Estimated by a model fitted to DFT

compound & functional & remark & separation work [J m-2] \\
\hline
film of cubic NbC(100) on hexagonal KSnAs(10-10) & ML-r2SCAN+rVV10 & this method failed a lab check: work of separation & 0.76 \\
film of monoclinic InNbO$_4$(010) on tetragonal Ba$_2$HfS$_4$(001) & ML-r2SCAN+rVV10 & - & 1.31 \\
film of hexagonal Pt$_2$Si$_3$(0001) on anti-Ruddlesden-Popper Ca$_4$P$_2$O(101) & ML-r2SCAN+rVV10 & this method failed a lab check: work of separation & 1.67 \\
Pm-3m TaIr3(111) on Fm-3m RbF(100) & ML-r2SCAN+rVV10 & this method failed a lab check: work of separation & 0.55 \\
film of fcc Cu(100) on tetragonal Si$_3$Ge(110) [diamond structure (100)] & ML-r2SCAN+rVV10 & this method failed a lab check: work of separation & 2.8 \\
film of tetragonal ZrSiS(001) on tetragonal Ta$_2$B(001) & ML-r2SCAN+rVV10 & - & 3.01 \\
film of orthorhombic Y$_3$Ge$_5$(011) on cubic BaMoO$_3$(100) & ML-r2SCAN+rVV10 & - & 2.36 \\
film of fcc Pt(100) on cubic SrF$_2$(111) & ML-r2SCAN+rVV10 & this method failed a lab check: work of separation & 0.59 \\
Fd-3m LaRh2(100) on Cmcm ZrGe2(010) & ML-r2SCAN+rVV10 & - & 3.63 \\
film of cubic SrO(100) on rhombohedral Ba$_2$NF(10-14) & ML-r2SCAN+rVV10 & - & 0.51 \\
Pm-3n V3Ge(111) on P63/mmc Hf(10-11) & ML-r2SCAN+rVV10 & - & 4.11 \\
film of tetragonal HfSiS(001) on cubic V$_3$Ge(100) & ML-r2SCAN+rVV10 & - & 1.86 \\
film of D03 Fe$_3$Si(110) on cubic SiGe(110) & ML-r2SCAN+rVV10 & this method failed a lab check: work of separation & 2.74 \\
film of tetragonal CoPt(001) on tetragonal CdSiAs$_2$(110) & ML-r2SCAN+rVV10 & this method failed a lab check: work of separation & 3.06 \\
Fm-3m Al(111) on I-42d AgAlTe2(103) & ML-r2SCAN+rVV10 & this method failed a lab check: work of separation & 0.78 \\
film of monoclinic Ni$_3$Sn$_4$(100) on rhombohedral RbTmO$_2$(10-11) & ML-r2SCAN+rVV10 & this method failed a lab check: work of separation & 1.19 \\
I4/mmm TiGa3(112) on P-6m2 LiPd(10-10) & ML-r2SCAN+rVV10 & - & 2.99 \\
film of cubic ZrMo$_2$(111) on fcc Pd(111) & ML-r2SCAN+rVV10 & - & 5.29 \\
film of trigonal CaI$_2$(0001) on cubic Li$_2$Te(111) & ML-r2SCAN+rVV10 & - & 0.22 \\
film of bcc Na(110) on tetragonal AgLaOS(102) & ML-r2SCAN+rVV10 & this method failed a lab check: work of separation & 0.66 \\
P63/mmc V2AlC(0001) on Fm-3m YH2(111) & ML-r2SCAN+rVV10 & - & 2.57 \\
film of hexagonal Ru(10-10) on rhombohedral NaHoS$_2$(10-14) & ML-r2SCAN+rVV10 & this method failed a lab check: work of separation & 1.85 \\
film of cubic Ca(100) on fcc Au(111) & ML-r2SCAN+rVV10 & - & 2.77 \\
film of tetragonal ZnGeAs$_2$(101) on monoclinic Ga$_2$O$_3$(100) & ML-r2SCAN+rVV10 & - & 0.38 \\
film of monoclinic Ta$_2$O$_5$(100) on rhombohedral CsICl$_2$(01-12) & ML-r2SCAN+rVV10 & - & 0.34 \\
film of cubic LaRu$_2$(100) on TaN(10-10) (P-6m2) & ML-r2SCAN+rVV10 & - & 2.59 \\
film of fcc Cu(111) on trigonal Co$_2$AlSi$_2$(0001) & ML-r2SCAN+rVV10 & - & 3.09 \\
film of hexagonal Ti(10-11) on tetragonal CdSiAs$_2$(110) & ML-r2SCAN+rVV10 & this method failed a lab check: work of separation & 2.89 \\
film of rhombohedral HgIn(11-20) on cubic AlAs(110) & ML-r2SCAN+rVV10 & this method failed a lab check: work of separation & 0.87 \\
Pnnm CaCl2(100) on P-3m1 ZrSe2(0001) & ML-r2SCAN+rVV10 & - & 0.11 \\
film of orthorhombic ZnGeN$_2$(010) on λ-NdBO$_3$(100) & ML-r2SCAN+rVV10 & - & 1.39 \\
film of C15 YRh$_2$(111) on cubic TbHg(110) & ML-r2SCAN+rVV10 & - & 2.97 \\